Surrogate-model predictions for real and hypothetical materials (not first-principles results):

Calculations on the (011) surface of K<sub>2</sub>La<sub>2</sub>O<sub>4</sub> (#55) with ML-r2SCAN+rVV10 yield an IP of 3.5 eV.